## film of PdCoO2(01-15) on SrCO3(101)
ML-r2SCAN+rVV10 results
remark: this method failed a lab check
work of separation: 1.06 J/m²